Within ML-r²SCAN, WSi on amorphous ZrO2 (remark: a learned potential made the glass) is found to have an unrelaxed work of separation of 1.68 J m⁻².
Within ML-r2SCAN+rVV10, AlAsF6 (R-3) is found to have a bulk modulus B0 of 38.4 GPa.
Within ML-r²SCAN, the interface between Ta3Cr and a-Al2O3 (remark: a learned potential made the glass) is found to have an unrelaxed work of separation of 2.93 J m⁻².
Within ML-PBEsol, SnLa2CaC (P4/mmm) is found to have a bulk modulus B0 of 64 GPa.
Within ML-r2SCAN+rVV10, LiAl(PO4)(OH) (P-1) is found to have an estimated band gap of 6.85 eV.
Ir8Ni6ZnY (P-62m) was studied in ML-r²SCAN, where its shear modulus G equals 97 GPa.
Niobium substituting for hafnium in HfRbS2F (P2_1/m) was studied in ML-r2SCAN with HSE06 band edges (remark: further charges may be stable), where its acceptor ionization energy (0/-1) equals 2.53 eV.
Within ML-r²SCAN, the interface between Cd3Ta and a-ZrO2, interfacial oxygen 7 nm⁻² (remark: a learned potential made the glass; this method failed a lab check) is found to have an effective metal work function of 4.53 eV.
Within ML-r²SCAN, RbCaF3 (R3m) (remark: without LO-TO splitting) is found to have a top zone-centre optical mode of 410 cm-1.
Ca2Sc2SiNi4As4Rh (P4mm) was studied in ML-r²SCAN, where its estimated band gap equals 0.00 eV.
amorphous Si40Al33La27 oxide was studied in an ML model of a learned potential, where its dens. equals 3.69 g/cm^3.
Er3GdS6 (P2_1/m) (at 300 K) was studied in ML-r²SCAN, where its isotope-pure lattice thermal conductivity (LTC) equals 3.3 W/m·K.
a (001)-oriented LiLaSe2 surface (Pbcm) (from the bulk band edges) was studied in ML-r2SCAN+rVV10, where its ionisation energy equals 5.36 eV.
Zn2K3Pd2 (C2/m) was studied in ML-r²SCAN, where its heat of formation equals -0.16 eV/atom.
Within ML-r²SCAN, CaLa2NbO6 (R-3) is found to have a hole effective mass of 6.2 mₑ.
an Y(0001) contact to phosphorene monolayer was studied in ML-r2SCAN+rVV10 with HSE06 band edges (remark: this method failed a lab check), where its n-type barrier height equals 0.70 eV.
Within ML-r2SCAN+rVV10, Cd(0001) on Ti5Si3(10−10) (Mn5Si3 structure) (remark: this method failed a lab check) is found to have an interface separation energy of 1.80 J m⁻².
CaF2(110) with an Au(111) overlayer was studied in ML-r2SCAN+rVV10 (remark: this method failed a lab check), where its interface separation energy equals 0.47 J m⁻².
The (010) surface of Rb4As2S6·6H2O (P21/c) (from the bulk band edges) was studied in ML-HSE06, where its ionisation energy equals 5.58 eV.
Within ML-r²SCAN, Au12Pd24TaHf2Y12 (R32) is found to have an estimated band gap of 0.00 eV.
Within ML-r2SCAN+rVV10, amorphous Si58Ba29Zr13 oxide (remark: a learned potential made the glass) is found to have a Young's modulus of elasticity of 60 GPa.
A neutral lithium vacancy in LiAsBi (Immm) (Li-rich) was studied in ML-r²SCAN, where its formation energy E_f equals 1.61 eV.
Within ML-r2SCAN+rVV10 with HSE06 band edges, trigonal SnS2(0001) covered by α-Co2Si(100) (remark: this method failed a lab check) is found to have an n-type barrier height of 0.54 eV.
Within ML-r2SCAN+rVV10, a Zn(0001) contact to TiS3 monolayer is found to have an unrelaxed work of separation W_sep of 0.50 J m⁻².